Estimated by a model fitted to DFT

When the Ti2GaC(0001)/Ni2B(110) interface is calculated with ML-r2SCAN+rVV10, the work of separation per unit area is 4.9 J/m2.

When the V3Sb(100)/HoS(100) interface is calculated with ML-r2SCAN+rVV10, the work of separation per unit area is 1.9 J/m2.

When Al(001) on top of WSi2(101) is calculated with ML-r2SCAN+rVV10 (remark: this method has passed no lab check, and failed one on pairs that react), the interface separation energy is 2.7 J/m2.

We ran ML-r2SCAN+rVV10 on R-3c TeO3(01-12) on R-3m Ba2PCl(0001) and found that its work of separation per unit area is 1.8 J/m2.

We ran ML-r2SCAN+rVV10 on Pm-3n Nb3Sn(110) on Pm-3m TiRe(100) and found that its work of separation per unit area is 6.1 J/m2.

We ran ML-r2SCAN+rVV10 on the Nb3Te4(10-10)/ThNiSn(110) interface (remark: this method failed a lab check: work of separation) and found that its work of separation per unit area is 1.4 J/m2.

We ran ML-r2SCAN+rVV10 on the LaH2(111)/HfTe5(010) interface and found that its work of separation per unit area is 1.4 J/m2.

We ran ML-r2SCAN+rVV10 on the monoclinic MoO2(010)/Ba5Ta4O15(0001) interface (remark: this method failed a lab check: work of separation) and found that its work of separation per unit area is 0.5 J/m2.

When the V3B4(110)/AgScO2(01-12) interface is calculated with ML-r2SCAN+rVV10 (remark: this method failed a lab check: work of separation), the work of separation per unit area is 2 J/m2.

We ran ML-r2SCAN+rVV10 on the LiTa3O8(110)/Cu2SiS3(010) interface and found that its work of separation per unit area is 0.6 J/m2.

When the HfW2(100)/NiMnSb(111) interface is calculated with ML-r2SCAN+rVV10, the work of separation per unit area is 4.4 J/m2.

We ran ML-r2SCAN+rVV10 on the Al6Ge5(10-11)/Nb2O5(100) interface and found that its work of separation per unit area is 1.4 J/m2.

We ran ML-r2SCAN+rVV10 on the SrPd5(11-21)/ThCl4(101) interface (remark: this method failed a lab check: work of separation) and found that its work of separation per unit area is 0.7 J/m2.

When the NaBr(110)/AlAs(110) interface is calculated with ML-r2SCAN+rVV10, the work of separation per unit area is 0.7 J/m2.

We ran ML-r2SCAN+rVV10 on Pm-3m TiIr3(110) on Fm-3m Pt(111) and found that its work of separation per unit area is 4.7 J/m2.

When the hexagonal La(0001)/Cr3C(001) interface is calculated with ML-r2SCAN+rVV10, the work of separation per unit area is 3.1 J/m2.

When Al(001) on top of zinc blende-type BN(110) is calculated with ML-r2SCAN+rVV10 (remark: this method failed its lab check), the interface separation energy is 1.2 J/m2.

We ran ML-r2SCAN+rVV10 on the Ta(110)/AgAlTe2(110) interface (remark: this method failed a lab check: work of separation) and found that its work of separation per unit area is 2.2 J/m2.

When the Zr5Te4(100)/Au(111) interface is calculated with ML-r2SCAN+rVV10, the work of separation per unit area is 1.4 J/m2.

We ran ML-r2SCAN+rVV10 on the V3Sb(110)/TaN(10-10) [P-62m] interface and found that its work of separation per unit area is 5.6 J/m2.

We ran ML-r2SCAN+rVV10 on P63/mmc Zr(0001) on I-42m Ag2ZnSnS4(001) (remark: this method failed a lab check: work of separation) and found that its work of separation per unit area is 3.2 J/m2.

When the Cr2AlC(0001)/TaSi2(10-10) interface is calculated with ML-r2SCAN+rVV10, the work of separation per unit area is 4.3 J/m2.

We ran ML-r2SCAN+rVV10 on the Ti2AlC(0001)/CaWO4(101) interface (remark: this method failed a lab check: work of separation) and found that its work of separation per unit area is 1.8 J/m2.

We ran ML-r2SCAN+rVV10 on Fm-3m GdSb(100) on P63/mmc NbSe2(0001) and found that its work of separation per unit area is 1.6 J/m2.

We ran ML-r2SCAN+rVV10 on Pnma LaBO3(101) on Pnna GeAsSe(001) and found that its work of separation per unit area is 0.4 J/m2.

When the RuO2(110)/CsBr(110) interface is calculated with ML-r2SCAN+rVV10 (remark: this method failed a lab check: work of separation), the work of separation per unit area is 0.6 J/m2.

When the ZrN(100)/Nb21S8(100) interface is calculated with ML-r2SCAN+rVV10, the work of separation per unit area is 3 J/m2.

We ran ML-r2SCAN+rVV10 on the Pd3B(001)/CdP2(100) interface (remark: this method failed a lab check: work of separation) and found that its work of separation per unit area is 1.7 J/m2.

When the trigonal GeO2(10-10)/Ge2Sb2Te5(0001) interface is calculated with ML-r2SCAN+rVV10, the work of separation per unit area is 0.7 J/m2.

When I4/mmm MoSi2(110) on Fd-3m HfMo2(100) is calculated with ML-r2SCAN+rVV10, the work of separation per unit area is 4.3 J/m2.

We ran ML-r2SCAN+rVV10 on the bcc W(100)/Cu2CdSnTe4(001) interface (remark: this method failed a lab check: work of separation) and found that its work of separation per unit area is 2.7 J/m2.

We ran ML-r2SCAN+rVV10 on the MgAl2C2(10-11)/trigonal Pr2O3(0001) interface and found that its work of separation per unit area is 1.4 J/m2.